{"formula": "SrTa2Fe2", "sg": "I4/mmm", "xc": "ML-r²SCAN", "predicted energy gap [eV]": 0.00}
{"formula": "Pd16C", "sg": "Im-3m", "xc": "ML-r²SCAN", "predicted energy gap [eV]": 0.00}
{"formula": "MoSb2O7", "sg": "C2", "xc": "ML-r2SCAN+U", "effective mass of electrons [m_0]": 1.59}
{"formula": "KAgTeBr6", "sg": "P312", "xc": "ML-r2SCAN+rVV10", "hole effective mass m_p* [m_0]": 7.9}
{"formula": "K2PbF6 (potassium hexafluoroplumbate)", "sg": "P-421m", "xc": "ML-r²SCAN", "hole effective mass m_p* [m_0]": 14.3}
{"formula": "Y3IrPd2", "sg": "Cmmm", "xc": "ML-PBEsol with spin–orbit coupling", "resistivity ρ at 300 K [micro-ohm cm]": 15.0}
{"formula": "Pb(111)/1L HfS2", "xc": "ML-r2SCAN+rVV10", "unrelaxed separation energy per unit area [J/m²]": 0.48}
{"formula": "Ga0.72Ge0.28O1.64 glass", "xc": "ML-r²SCAN", "remark": "a learned potential made the glass", "static k value": 10.4}
{"formula": "LaSb2P", "sg": "Pm", "xc": "ML-r²SCAN", "remark": "without LO-TO splitting", "highest-frequency Γ mode without LO–TO splitting [cm^-1]": 292}
{"formula": "bilayer Na2Sn(OH)6", "xc": "ML-r2SCAN+rVV10", "remark": "this method failed a lab check", "interlayer separation energy [J/m²]": 0.434}
{"formula": "crystalline HfTiC2 on amorphous Al2O3 with 2 O/nm² between them", "xc": "ML-r²SCAN", "remark": "a learned potential made the glass", "unrelaxed interfacial separation energy per unit area [J/m²]": 3.46}
{"formula": "Ga4CdSb4Se", "sg": "R3m", "case": "arsenic substituting for gallium (As_{Ga}), at the defect's most favorable μ limit", "xc": "ML-r2SCAN+rVV10 with HSE06 band edges", "remark": "further charges may be stable", "defect formation energy at mid-gap [eV]": 1.50}
{"formula": "CsV4S8O24Cl", "sg": "I4", "xc": "ML-HSE06", "predicted energy gap [eV]": 2.68}
{"formula": "V4Mg2NaSi8O24", "sg": "P2", "xc": "ML-r²SCAN", "incompressibility [GPa]": 103}
{"formula": "Ir(111)/1L HfSe2", "xc": "ML-r2SCAN+rVV10", "unrelaxed separation energy per unit area [J/m²]": 1.15}
{"formula": "zirconium yttrium hafnium oxynitride glass (Y/(Zr+Y+Hf) = 0.3, Hf/(Zr+Y+Hf) = 0.18, N/(N+O) = 0.21)", "xc": "ML-r²SCAN", "remark": "a learned potential made the glass", "static k value": 23.6}
{"formula": "EuF3 (europium(III) fluoride)", "sg": "P-3c1", "case": "fluorine monovacancy (V_{F})", "xc": "ML-HSE06", "remark": "further charges may be stable", "E(0/1-) - E_VBM [eV]": 5.38}
{"formula": "amorphous Ni41Si38Mg21 oxynitride with 20% N", "xc": "ML-r2SCAN+rVV10", "remark": "a learned potential made the glass", "Young's modulus (Y) [GPa]": 110}
{"formula": "GeSiTe4", "sg": "Cmcm", "case": "neutral tellurium monovacancy (V_{Te}), Te-rich conditions", "xc": "ML-HSE06", "defect formation energy [eV]": 0.91}
{"formula": "K2Rb4Ca3Cd6O12", "sg": "P-1", "case": "(111) surface, from the bulk band edges", "xc": "ML-r²SCAN", "E_vac − E_VBM [eV]": 3.42}
{"formula": "NiTe2/1L WSSe (S side down)", "xc": "ML-r2SCAN+rVV10", "unrelaxed separation energy per unit area [J/m²]": 0.29}
{"formula": "TiO2 (titanium dioxide)", "sg": "P42/mnm", "case": "fluorine substituting for oxygen (F_{O})", "xc": "ML-DD-RSH-CAM", "remark": "further charges may be stable", "E(1+/0) - E_VBM [eV]": 3.45}
{"formula": "Ho3Ta6Si6Ni4Pt2", "sg": "Cmcm", "case": "(001) surface", "xc": "ML-r²SCAN", "E_surf [J/m²]": 2.28}
{"formula": "YbRa2SbO6", "sg": "P21/c", "case": "(010) surface plane, from the bulk band edges", "xc": "ML-r²SCAN", "E_vac − E_VBM [eV]": 5.60}